CsLi6Mg3Ir2O12 [P-62c, #190]; ML-r²SCAN; ΔE to next VB (same spin): 0.01 eV